# Learned estimates of DFT results

HfGaV2 [Fm-3m] / ML-r²SCAN / G 58 GPa
Zr5Te3PSe2 [C2/m] / ML-r²SCAN / G 47 GPa
AgP3Ru [C2/m] / ML-r²SCAN / G 58 GPa
TaTiCS2 [Pnma] / ML-r²SCAN / G 41 GPa